Estimates, from a fitted model

# ML-estimated C12 [GPa]; ML-estimated Debye temperature θ_D [K]; ML-estimated melting temperature [K]; ML-estimated linear thermal expansion coefficient [ppm/K]; ML-estimated thermal conductivity κ [W/(cm K)]
MoTa, 160, 323, 2900, 6.5, 1.14
Ho<sub>3</sub>K<sub>3</sub>O<sub>12</sub>Te<sub>2</sub>, 63, 415, 1900, 11.0, 0.0228
Ba<sub>2</sub>Ga<sub>2</sub>Se<sub>4</sub>Te<sub>3</sub>, 21, 185, 1200, 15.7, 0.0077
RbCl<sub>0.9</sub>Br<sub>0.1</sub>, 6.6, 164, 950, 38.6, 0.0192
La<sub>0.8</sub>Ho<sub>0.2</sub>, 22, 150, 1200, 8.1, 0.105
Cl<sub>2</sub>RbTl [No. 225], 8, 135, 730, 33.8, 0.0064
V<sub>3</sub>Zr, 100, 266, 1700, 7.9, 0.130
P<sub>12</sub>S, 13, 287, 710, 12.4, 0.0498
B<sub>2</sub>CMo<sub>2</sub>Y, 130, 525, 2400, 6.6, 0.234
Ag<sub>2.1</sub>Al<sub>0.9</sub>, 80, 274, 1000, 19.2, 0.81
Sn4Rh, 55, 247, 970, 14.9, 0.167
F<sub>11</sub>K<sub>2</sub>Lu<sub>3</sub>, 38, 319, 1400, 16.9, 0.0308
Zr2Nb3Sn, 110, 257, 2000, 8.2, 0.108
Ce2Mn0.1Ir0.9In8, 44, 201, 1400, 15.6, 0.199
AgBiBr<sub>6</sub>Tl<sub>2</sub>, 19, 118, 650, 25.7, 0.00214
Ni0.6Ti0.4B1.97, 150, 877, 2000, 8.0, 0.322
H<sub>2</sub>O<sub>2</sub>Sr, 29, 337, 1000, 14.1, 0.081
Eu<sub>2</sub>I<sub>5</sub>Rb, 7.5, 116, 910, 28.4, 0.0074
Hf<sub>0.3</sub>Zr<sub>0.7</sub>, 71, 254, 2000, 6.0, 0.204
Y0.29Hf0.71O1.909 [Fm-3m], 100, 463, 2700, 7.8, 0.0245
Ba<sub>2</sub>F<sub>5</sub>INi, 34, 235, 1300, 20.5, 0.0145
YSi2Au2, 71, 282, 1500, 12.9, 0.292
CuIn<sub>3</sub>, 40, 190, 530, 21.8, 0.50
Te<sub>1.6</sub>Mo<sub>3</sub>Sb<sub>5.4</sub>, 73, 284, 1500, 10.6, 0.0401